# ML estimates for possibly hypothetical materials (not first-principles results)

With ML-r²SCAN, we obtain for Ta3SeTe3 (space group P21/m) a states at Fermi level with spin-orbit coupling of 0.41 per eV per atom.